Be$_2$Ti$_{13}$ (space group #2) | ML-DFT (r2SCAN) | Fermi-level density of states: 0.82 per eV per atom
YC2 on InAlP2(001) | ML-r2SCAN with HSE06 band edges (remark: this method failed a lab check) | hole injection barrier: 1.35 eV
GdOI (space group P4/nmm) | ML-r2SCAN+rVV10 | mean atomic volume: 24.1 Å3/atom
MoTaB$_3$ (space group #63) | ML-DFT (r2SCAN) | sound velocity v$_T$ (shear mode): 4.54 km s⁻¹